Output of a DFT surrogate for possibly hypothetical materials (not simulated directly).

[an ML model of the study of a defect (r2SCAN, against HSE06's band edges, with one trapped carrier's self-interaction removed)] AlBe₁₅Zn₈Mg₇CuTe₃₂ in P-42m, no. 111, Li incorporated on the Be sublattice (remark: further charges may be stable): defect's formation energy in mid-gap, under the growth that favours it = -0.29 eV
[ML-r2SCAN+rVV10 with HSE06 band edges] RbOH·3H₂O in P2₁/c, no. 14, H vacancy defect, in the growth that favours it most (remark: further charges may be stable): formation energy with Fermi level in mid gap = 0.89 eV
[ML-r2SCAN with HSE06 band edges] LaIn₂Cu₃Te₆ in C2, no. 5, La vacancy defect, in the growth that favours it most (remark: further charges may be stable): formation energy with Fermi level in mid gap = 1.05 eV
[ML-r2SCAN with HSE06 band edges] apatite-type V₃Ba₅O₁₂F, La incorporated on the Ba sublattice, in the growth that favours it most (remark: further charges may be stable): formation energy with Fermi level in mid gap = -1.26 eV
[ML-r2SCAN with HSE06 band edges] CeSiO₄ in Cmmm, no. 65, Cl incorporated on the O sublattice, in the growth that favours it most (remark: further charges may be stable): formation energy with Fermi level in mid gap = 1.86 eV
[ML-r2SCAN with HSE06 band edges] InPrO₃ perovskite, Tm incorporated on the Pr sublattice, in the growth that favours it most (remark: further charges may be stable): formation energy with Fermi level in mid gap = 0.62 eV
[ML-r2SCAN with HSE06 band edges] beta-YF3-type LuF₃, F self-interstitial, in the growth that favours it most (remark: further charges may be stable): formation energy with Fermi level in mid gap = 0.46 eV
[an ML model of the study of a defect (r2SCAN, against HSE06's band edges, with one trapped carrier's self-interaction removed)] B3 BeTe, I incorporated on the Te sublattice (remark: further charges may be stable): defect's formation energy in mid-gap, under the growth that favours it = 1.32 eV
[ML-r2SCAN with HSE06 band edges] YSbO₄ in I4₁/amd, no. 141, Sb vacancy defect, in the growth that favours it most (remark: further charges may be stable): formation energy with Fermi level in mid gap = 6.81 eV
[ML-r2SCAN with HSE06 band edges] BiAgCa₂S₄ in Fmm2, no. 42, Pr incorporated on the Bi sublattice, in the growth that favours it most (remark: further charges may be stable): formation energy with Fermi level in mid gap = 0.12 eV
[ML-r2SCAN+rVV10 with HSE06 band edges] ZrS2 in P-3m1, Nd on Zr's site, in the growth that favours it most (remark: further charges may be stable): formation energy with Fermi level in mid gap = 1.59 eV
[ML-r2SCAN with HSE06 band edges] Cd₆HgTe₇ in R3, no. 146, Cd-on-Te antisite, in the growth that favours it most (remark: further charges may be stable): formation energy with Fermi level in mid gap = 2.06 eV
[an ML model of the study of a defect (r2SCAN, against HSE06's band edges, with one trapped carrier's self-interaction removed)] ordered Ga₀.₇₅Al₀.₂₅N in Cm, no. 8, Si incorporated on the Al sublattice (remark: further charges may be stable): defect's formation energy in mid-gap, under the growth that favours it = -0.40 eV
[an ML model of the study of a defect (r2SCAN+rVV10, against HSE06's band edges)] C₂F₄ in P2₁/c, no. 14, interstitial H (remark: further charges may be stable): defect's formation energy in mid-gap, under the growth that favours it = 1.94 eV
[an ML model of the study of a defect (r2SCAN, against HSE06's band edges)] ordered Mg₀.₇₅Hg₀.₂₅S in P-43m, no. 215, Au incorporated on the Mg sublattice (remark: further charges may be stable): defect's formation energy in mid-gap, under the growth that favours it = 1.15 eV
[an ML model of the study of a defect (r2SCAN+rVV10, against HSE06's band edges)] SnCdAg₂SeS₃ in Cm, no. 8, Dy incorporated on the Ag sublattice (remark: further charges may be stable): defect's formation energy in mid-gap, under the growth that favours it = 1.95 eV
[an ML model of the study of a defect (r2SCAN+rVV10, against HSE06's band edges)] ordered Mg₀.₈Zn₀.₂Se in R3m, no. 160, Si incorporated on the Se sublattice (remark: further charges may be stable): defect's formation energy in mid-gap, under the growth that favours it = 3.40 eV
[ML-r2SCAN+rVV10 with HSE06 band edges] MgCdSn2As4 in I-4, Sb on Sn's site, in the growth that favours it most (remark: further charges may be stable): formation energy with Fermi level in mid gap = 0.50 eV
[an ML model of the study of a defect (r2SCAN, against HSE06's band edges, with one trapped carrier's self-interaction removed)] MgGeP₂ in I-42d, no. 122, Sc incorporated on the Mg sublattice (remark: further charges may be stable): defect's formation energy in mid-gap, under the growth that favours it = 1.52 eV
[an ML model of the study of a defect (r2SCAN, against HSE06's band edges)] ordered Mg₀.₅Zn₀.₅O in P3m1, no. 156, Zr incorporated on the Mg sublattice (remark: further charges may be stable): defect's formation energy in mid-gap, under the growth that favours it = -0.29 eV
[ML-r2SCAN+rVV10 with HSE06 band edges] Ba₃Sb₂S₇ in C2/c, no. 15, Br incorporated on the S sublattice, in the growth that favours it most (remark: further charges may be stable): formation energy with Fermi level in mid gap = 0.89 eV
[ML-r2SCAN+rVV10 with HSE06 band edges] SbAs₃S₆ in P2₁/m, no. 11, S-on-Sb antisite, in the growth that favours it most (remark: further charges may be stable): formation energy with Fermi level in mid gap = 0.62 eV
[ML-r2SCAN with HSE06 band edges] AlGaCu₂Se₂S₂ in C2, no. 5, Ge incorporated on the Al sublattice, in the growth that favours it most (remark: further charges may be stable): formation energy with Fermi level in mid gap = 0.77 eV
[ML-r2SCAN+rVV10 with HSE06 band edges] Bi₂Se₃ in Pnma, no. 62, Bi vacancy defect, in the growth that favours it most (remark: further charges may be stable): formation energy with Fermi level in mid gap = 1.02 eV
[an ML model of the study of a defect (r2SCAN, against HSE06's band edges, with one trapped carrier's self-interaction removed)] Nb₃GaO₉ in Pmc2₁, no. 26, interstitial Be (remark: further charges may be stable): defect's formation energy in mid-gap, under the growth that favours it = -2.14 eV
[ML-r2SCAN with HSE06 band edges] GeTeO₅ in C2/c, no. 15, Ge vacancy defect, in the growth that favours it most (remark: further charges may be stable): formation energy with Fermi level in mid gap = 6.72 eV
[an ML model of the study of a defect (r2SCAN+rVV10, against HSE06's band edges)] ordered Cd₀.₇₅Zn₀.₂₅Te in I-42m, no. 121, Sn incorporated on the Te sublattice (remark: further charges may be stable): defect's formation energy in mid-gap, under the growth that favours it = 1.94 eV
[an ML model of the study of a defect (r2SCAN, against HSE06's band edges)] MnSe₂ in C2/m, no. 12, Se self-interstitial (remark: further charges may be stable): defect's formation energy in mid-gap, under the growth that favours it = 1.56 eV
[an ML model of the study of a defect (r2SCAN, against HSE06's band edges)] Li₂YSnP₃O₁₂ in Cc, no. 9, Si incorporated on the P sublattice (remark: further charges may be stable): defect's formation energy in mid-gap, under the growth that favours it = 0.95 eV
[ML-r2SCAN with HSE06 band edges] Na₃SbO₃ in I-43m, no. 217, Sn incorporated on the Sb sublattice, in the growth that favours it most (remark: further charges may be stable): formation energy with Fermi level in mid gap = 0.93 eV
[ML-r2SCAN+rVV10 with HSE06 band edges] Tl2WSe4 in C2, Se on Tl's site, in the growth that favours it most (remark: further charges may be stable): formation energy with Fermi level in mid gap = 0.96 eV
[ML-r2SCAN with HSE06 band edges] Ga₂BaGe₂O₈ in P2₁/c, no. 14, Sb incorporated on the Ge sublattice, in the growth that favours it most (remark: further charges may be stable): formation energy with Fermi level in mid gap = 0.68 eV